Estimates for ideal, clean interfaces

crystal; functional; remark; work of separation [J/m²]
Rh(001) in contact with B-ended ZrB2(0001); estimated r²SCAN+rVV10; this method has passed no lab check, and failed one on pairs that react; 5.83
C2/m Ni3Sn4(001) on Pm-3m CsPbF3(110); estimated r²SCAN+rVV10; this method failed a lab check: work of separation; 0.56
TiAl(101) on Ca-ended CaSnO3(010) (orthorhombic perovskite structure); estimated r²SCAN+rVV10; this method failed a lab check: a work of adhesion's change between two substrates; 1.54
hexagonal NbAu2(10-10) on a tetragonal Pt3Ge(112) substrate; estimated r²SCAN+rVV10; -; 4.68
I4/m Hf5Te4(100) on R-3m Ge4As2Te7(0001); estimated r²SCAN+rVV10; this method failed a lab check: work of separation; 0.42
cubic CuAu3(111) on a cubic ScNi2(100) substrate; estimated r²SCAN+rVV10; -; 3.42
tetragonal Ca3BN3(110) on a trigonal SrMg2N2(0001) substrate; estimated r²SCAN+rVV10; -; 1.07
P6/mmm LaCu2(10-11) on P4/mmm TiAl(101); estimated r²SCAN+rVV10; -; 2.52
cubic Mo3Si(111) on an orthorhombic AlGaN2(110) [wurtzite (10-10)] substrate; estimated r²SCAN+rVV10; this method failed a lab check: work of separation; 2.57
monoclinic Pt6Si5(001) on a tetragonal TaRu(110) substrate; estimated r²SCAN+rVV10; -; 4.37
hexagonal MoP(10-11) on an orthorhombic ThSe2(101) substrate; estimated r²SCAN+rVV10; this method failed a lab check: work of separation; 1.61
cubic Co2MnSi(110) on an orthorhombic LaRh(001) substrate; estimated r²SCAN+rVV10; -; 2.8
Pb(001) on MoSi-ended Mo3Si(001) (A15 structure); estimated r²SCAN+rVV10; this method has passed no lab check, and failed one on pairs that react; 1.74
Fd-3m ZnCr2O4(100) on I41/amd ThCl4(001); estimated r²SCAN+rVV10; -; 1.13
tetragonal YPO4(110) on a tetragonal ZrSiO4(110) substrate; estimated r²SCAN+rVV10; -; 1.22
Pb(001) in contact with ε-TaN-type TaN(10−11); estimated r²SCAN+rVV10; this method has passed no lab check, and failed one on pairs that react; 1.39
Cr(110) in contact with Li2SiO3(100); estimated r²SCAN+rVV10; this method failed a lab check: a work of adhesion's change between two substrates; 0.73
hexagonal WC(10-11) on a cubic ScSb(100) substrate; estimated r²SCAN+rVV10; -; 2.27
cubic TbMg(110) on a cubic TiW(100) [bcc (100)] substrate; estimated r²SCAN+rVV10; -; 2.59
cubic YAg(100) on a rhombohedral InSe(0001) substrate; estimated r²SCAN+rVV10; this method failed a lab check: work of separation; 2.48
Pm-3m YZn(111) on R-3c Ga2O3(0001); estimated r²SCAN+rVV10; this method failed a lab check: work of separation; 3.7
orthorhombic TlF(100) on a trigonal La2O3(01-11) substrate; estimated r²SCAN+rVV10; -; 0.39
hexagonal Sr(10-10) on a hexagonal TaB2(10-11) substrate; estimated r²SCAN+rVV10; -; 1.8
tetragonal Ba3SiO5(110) on a hexagonal GaN(11-20) substrate; estimated r²SCAN+rVV10; -; 1.75